| formula | symmetry | system | theory | remark | result |
|---|---|---|---|---|---|
| In(101)–single-layer GaTe interface | - | - | ML-r²SCAN+rVV10 with HSE06 band edges | this method failed a lab check | Schottky barrier height for electrons 0.41 eV |
| Ba3PS7Sc | Pnma | (100) surface plane | ML-r²SCAN+rVV10 | - | surface energy 0.59 J/m^2 |
| TbCoO3 | Pnma | - | ML-r²SCAN+U | - | bulk modulus 217 GPa |
| Ce2Na3Te6Tl | C2/m | - | ML-r²SCAN+rVV10 | - | predicted E_gap 0.28 eV |
| AlNbO4 | C2/m | (110) surface plane, from the bulk band edges | ML-r²SCAN | - | VBM depth below vacuum 7.54 eV |
| Cs2N3Re | Fm-3c | - | ML-r²SCAN | - | enthalpy of formation -0.44 eV/atom |
| O2Pb2Pt3 | R-3m | - | ML-r²SCAN | - | enthalpy of formation -0.56 eV/atom |
| Al(111)–single-layer α-In2Se3 (octahedral In down) interface | - | - | ML-r²SCAN+rVV10 | - | unrelaxed work of separation W_sep 0.87 J/m^2 |
| Ta2O5(110) (B-type pentoxide structure)/RuAl(110) interface | - | - | ML-r²SCAN+rVV10 with HSE06 band edges | - | Schottky barrier height for electrons 1.63 eV |
| Al2O3 covered by Hf3Ta | - | - | ML-r²SCAN | a learned potential made the glass; this method failed a lab check | effective metal work function 3.66 eV |
| CsGe3Ni4 | P4/mmm | (113) surface plane | ML-r²SCAN+rVV10 | - | surface energy 0.85 J/m^2 |
| YPtSb(110) with a RbLaO2(0001) overlayer | - | - | ML-r²SCAN+rVV10 | this method failed a lab check | W_sep 0.30 J/m^2 |
| HgMo2O7 | P32 | - | ML-r²SCAN+rVV10 | - | predicted E_gap 2.51 eV |
| CdSe/Al0.4375Ga0.5625As0.25Sb0.75 on InP(001) | - | - | ML-HSE06 + spin-orbit coupling | this method failed a lab check | Ec(Al0.4375Ga0.5625As0.25Sb0.75) - Ec(CdSe) 1.14 eV |
| interface of In0.4375Ga0.5625As with AlAs0.6875Sb0.3125 (substrate: In0.25Al0.75As(001)) | - | - | ML-HSE06 + spin-orbit coupling | this method failed a lab check | Ev(In0.4375Ga0.5625As) - Ev(AlAs0.6875Sb0.3125) 0.14 eV |
| Al0.875Ga0.125N/GaP on Al0.625Ga0.375N(0001) | - | - | ML-HSE06 + spin-orbit coupling | this method failed a lab check | Ec(GaP) - Ec(Al0.875Ga0.125N) -0.86 eV |
| S5SiZn3 | I4/mcm | evaluated at temperature T = 300 K | ML-r²SCAN+rVV10 | - | κL (isotopically pure) 5.5 W/mK |
| Be2MgO8P2 | P-3 | - | ML-r²SCAN | - | enthalpy of formation -2.75 eV/atom |
| MgO4RbV | Pnma | neutral v_O, O-rich conditions | ML-r²SCAN | - | formation energy 5.47 eV |
| GeNb2Te6 | C2/m | - | ML-r²SCAN+rVV10 | without LO-TO splitting | highest Γ-point phonon frequency 242 cm^-1 |
| GaO(OH) | Pmn21 | (010) surface | ML-r²SCAN | - | VBM depth below vacuum 5.31 eV |
| C4K2N4Pt | Pccn | - | ML-r²SCAN | without LO-TO splitting | highest Γ-point phonon frequency 2236 cm^-1 |
| O9Sr4Ta2 | P63/m | W_Ta | ML-HSE06 | further charges may be stable | transition level ε(0/-) measured from the VBM 4.77 eV |
| Sr11InCu2Pd4 | F222 | - | ML-r²SCAN | - | enthalpy of formation -0.35 eV/atom |